Ni₄MoSi in Pnma, No. 62
functional: ML-DFT (r2SCAN)
cohesive energy: 5.12 eV/atom

LaNaAsF in P-1
functional: ML-r²SCAN shifted to the HSE06 gap
efficiency of an ideal solar cell 0.5 μm thick by direct absorption: 25.4 %

HfCu2S6 in P42/m
functional: ML-DFT (r2SCAN)
elastic constant (C66): 35.0 GPa

LiFeF3 in Cmcm
functional: ML-r²SCAN+U
isochoric specific heat at 298 K: 0.873 J/(g K)

Ba₂SrSi₂ in P4/mbm, No. 127
functional: ML-DFT (r2SCAN)
lowest plasmon: 10.0 eV

Ta6CoAg2Ru6W3 in P4/mmm, neutral Ag vacancy, Ag-rich
functional: ML-DFT (r2SCAN)
unrelaxed formation energy: 1.01 eV

YPt₂(110)/Gd₃BiO₃(100) interface
functional: ML-r²SCAN+rVV10
shortest distance across: 2.18 Å

Sr3BeO4 in P41
functional: ML-DFT (r2SCAN)
largest longitudinal e: 0.25 C/m²